ML-r²SCAN predicts that As4Cu6O21P2 (C2/c) has a vibrational free energy at 100 K of 77.0 meV/atom.

ML-r²SCAN predicts that F4Lu3S4Yb (I422) has a vibrational free energy at 100 K of 36.4 meV/atom.

ML-r²SCAN+rVV10 predicts that CdBeTe2 (cadmium beryllium telluride) (I-42d) has a vibrational free energy at 100 K of 27.4 meV/atom.

ML-r²SCAN+U predicts that SrCoF4 (strontium cobalt fluoride) (Ama2) has a vibrational free energy at 100 K of 41.4 meV/atom.

ML-r²SCAN predicts that ScPd2 (Imma) has a vibrational free energy at 100 K of 21.7 meV/atom.

ML-r²SCAN gives Co2MnSb (cobalt manganese antimonide) (Fm-3m) a vibrational free energy at 100 K of 33.0 meV/atom.

ML-r²SCAN predicts that BeAlIn3O7 (beryllium aluminum indium oxide) (P422) has a vibrational free energy at 100 K of 72.9 meV/atom.

ML-r²SCAN+U predicts that Sr3Ni2O5 (strontium nickel oxide) (Immm) has a vibrational free energy at 100 K of 50.9 meV/atom.

ML-r²SCAN+rVV10 predicts that KBeAs (potassium beryllium arsenide) (P63/mmc) has a vibrational free energy at 100 K of 41.4 meV/atom.

ML-r²SCAN gives B4O14Pb5Te (P4/mnc) a vibrational free energy at 100 K of 77.3 meV/atom.

ML-r²SCAN predicts that the Mn-Pt-In compound Mn2PtIn (F-43m) has a vibrational free energy at 100 K of 18.9 meV/atom.

ML-r²SCAN gives BiBrO3Se (P212121) a vibrational free energy at 100 K of 45.4 meV/atom.

ML-r²SCAN+U predicts that AlO6Si2V (C2/c) has a vibrational free energy at 100 K of 93.6 meV/atom.

ML-r²SCAN gives Sr2Rh5O4 (strontium rhodium oxide) (Fmmm) a vibrational free energy at 100 K of 41.8 meV/atom.

ML-r²SCAN predicts that the La-Cu compound LaCu5 (P42/mnm) has a vibrational free energy at 100 K of 19.8 meV/atom.

ML-r²SCAN+U predicts that Ba6Sc2Mn3AlO15 (Ima2) has a vibrational free energy at 100 K of 53.6 meV/atom.

ML-r²SCAN+rVV10 predicts that CeLa12O32Rb16Sb3 (P63mc) has a vibrational free energy at 100 K of 35.3 meV/atom.

ML-r²SCAN predicts that CaCe2P2 (I4/mmm) has a vibrational free energy at 100 K of 24.2 meV/atom.

ML-r²SCAN+U predicts that CoScO3 (cobalt scandium oxide) (R3c) has a vibrational free energy at 100 K of 75.4 meV/atom.

ML-r²SCAN predicts that the Rh-Pd-Ag compound Rh2Pd2Ag (Immm) has a vibrational free energy at 100 K of 21.4 meV/atom.

ML-r²SCAN predicts that Y3BeCrS7 (yttrium beryllium chromium sulfide) (P63) has a vibrational free energy at 100 K of 41.5 meV/atom.

ML-r²SCAN+U gives Sr3CaHf2O8 (P4mm) a vibrational free energy at 100 K of 49.3 meV/atom.

ML-r²SCAN+rVV10 gives GeP2Se6 (R3) a vibrational free energy at 100 K of 29.1 meV/atom.

ML-r²SCAN gives NbO5P (P4/n) a vibrational free energy at 100 K of 90.3 meV/atom.